ML estimates (not simulated directly)

ML-r2SCAN run on TaPd3 in Pm-3m, neutral Ta vacancy, Ta-rich finished: ΔEf without atomic relaxation = 0.68 eV